Surrogate-model predictions

Crystal & Theory & Remark & Result \\
\hline
hexagonal NbN(10-11) on an In$_{6}$S$_{7}$(001) substrate & estimated r²SCAN+rVV10 & this method failed a lab check: work of separation & work of interfacial separation 2.66 J m⁻² \\
4H SiC(0001)A on a ScCl$_{3}$(0001) substrate & estimated r²SCAN+rVV10 & - & work of interfacial separation 0.29 J m⁻² \\
Zr$_{5}$Al$_{3}$C(0001) on a SrMg$_{2}$Sb$_{2}$(0001) substrate & estimated r²SCAN+rVV10 & this method failed a lab check: work of separation & work of interfacial separation 2.63 J m⁻² \\
Fe$_{3}$Si(111) on a NbRh$_{3}$(111) substrate & estimated r²SCAN+rVV10 & - & work of interfacial separation 4.34 J m⁻² \\
Ca$_{3}$Ti$_{2}$O$_{7}$(100) on a SrZnF$_{4}$(001) substrate & estimated r²SCAN+rVV10 & - & work of interfacial separation 1.38 J m⁻² \\
P42/mnm MoO2(001) on P63/mmc VP(10-10) & estimated r²SCAN+rVV10 & - & work of interfacial separation 1.23 J m⁻² \\
Lu$_{2}$Ti$_{2}$O$_{7}$(110) on an AlInP$_{2}$(100) [zincblende (110)] substrate & estimated r²SCAN+rVV10 & - & work of interfacial separation 0.93 J m⁻² \\
ScPd$_{3}$(100) on a TlSbTe$_{2}$(0001) substrate & estimated r²SCAN+rVV10 & this method failed a lab check: work of separation & work of interfacial separation 0.94 J m⁻² \\
PdCu$_{3}$(110) on a KZnF$_{3}$(110) substrate & estimated r²SCAN+rVV10 & this method failed a lab check: work of separation & work of interfacial separation 0.65 J m⁻² \\
MgTe(11-20) on a Bi$_{2}$Se$_{3}$O$_{10}$(100) substrate & estimated r²SCAN+rVV10 & - & work of interfacial separation 0.53 J m⁻² \\
I4/mcm Mo5Ge3(101) on P2/c YTaO4(001) & estimated r²SCAN+rVV10 & this method failed a lab check: work of separation & work of interfacial separation 1.66 J m⁻² \\
MgTiO$_{3}$(0001) on a MgB$_{4}$(100) substrate & estimated r²SCAN+rVV10 & - & work of interfacial separation 1.41 J m⁻² \\
B$_{6}$P(10-11) on a Ge$_{3}$N$_{4}$(10-10) substrate & estimated r²SCAN+rVV10 & - & work of interfacial separation 2.78 J m⁻² \\
TiTc(110) on a BaZrO$_{3}$(110) substrate & estimated r²SCAN+rVV10 & this method failed a lab check: work of separation & work of interfacial separation 1.96 J m⁻² \\
AlNbO$_{4}$(001) on a ScAl$_{3}$N$_{4}$(010) [wurtzite (11-20)] substrate & estimated r²SCAN+rVV10 & - & work of interfacial separation 1.29 J m⁻² \\
Ga(010)–rock salt-type TiC(001) interface & estimated r²SCAN+rVV10 & this method has passed no lab check, and failed one on pairs that react & work of separation (WoS) 1.84 J m⁻² \\